Surrogate-model predictions for known or invented materials (not simulated directly).

According to ML-r2SCAN meta-GGA, Os3PtB4 [Cmcm] has a transverse sound speed of 3.1 km/s.
At the ML-r2SCAN+rVV10 level, ordered Ba2Sb0.5P0.5 [C2/c] shows a resistivity times mean free path along best axis of 90 ×10⁻¹⁶ Ω m².
According to ML-r2SCAN meta-GGA, Be2BN2Cl [C2/c] (at 300 K) has a frequency below which heat is carried (90%) of 542 cm-1.
At the ML-r2SCAN meta-GGA level, ZrCa4P4 [P-1] shows a strongest infrared line's intensity of 915 km/mol.